Estimates, from a fitted model

Caption: Ge0.95Sn0.05Se unit cell. ML-estimated band gap: 1.15 electronvolts.
As a reference point, Ge2Te3 has an ML-estimated band gap of 0.38 eV.
What's the ML-estimated bandgap of Cs2Cd0.92Cu0.08O2? It's 2.33 electron volts.
Does anyone have the ML-estimated E_g of Cmce As0.2P0.8 handy?
It's 0.03 electronvolts.